These calculated values have been blurred a little, so none is exact

According to approximate hybrid DFT (HSE06), Ga-site Hf paired with Ga-site Fe in monoclinic Ga<sub>2</sub>O<sub>3</sub> has a binding energy E<sub>b</sub> (neutral defects, positive if bound) of 1.14 eV.

At the approximate hybrid DFT (HSE06) level, La on Hf's site next to a vacancy of O in monoclinic HfO2 (P21/c) (remark: at or just beyond a band edge in HSE06) shows an E<sub>c</sub> − ε(2-/3-) of -0.54 eV.

At the approximate hybrid DFT (HSE06) level, Hf-site W paired with Zr-site La in ordered Hf<sub>0.5</sub>Zr<sub>0.5</sub>O<sub>2</sub> (Pc, no. 7) (ordered alloy) shows an ε(0/-) − E<sub>v</sub> of 3.54 eV.

At the approximate hybrid DFT (HSE06) level, Sc on Ga's site next to interstitial F in wurtzite GaN (P63mc) (remark: Sc_Ga–F_i can rearrange into a lower defect; F_i can rearrange into a lower defect) shows a binding energy E<sub>b</sub> ((Sc<sub>Ga</sub>–F<sub>i</sub>)[-] from Sc<sub>Ga</sub>[0] + F<sub>i</sub>[-], positive if bound) of 0.69 eV.

At the approximate hybrid DFT (HSE06) level, Al-site Zn paired with N-site C in AlN (aluminum nitride) (remark: C_N–Zn_Al(+4) can rearrange into a lower defect; C_N–Zn_Al(+4) may not be converged; C_N–Zn_Al(+3) has rearranged away from the named sites) shows an E<sub>c</sub> − ε(4+/3+) of 4.81 eV.

According to approximate hybrid DFT (HSE06), Al on Zr's site next to Si on Zr's site in monoclinic ZrO2 (P21/c) has an ε(0/-) − E<sub>v</sub> of 1.4 eV.